Estimated by a model fitted to DFT

## ScPtSb(110)/InSb(110) interface
ML-predicted r2SCAN+rVV10 results
work of separation W_sep: 1.7 J/m2

## I4/mmm TaNi2(112) on P-3m1 PtS2(0001)
ML-predicted r2SCAN+rVV10 results
remark: this method failed a lab check: work of separation
work of separation W_sep: 2.1 J/m2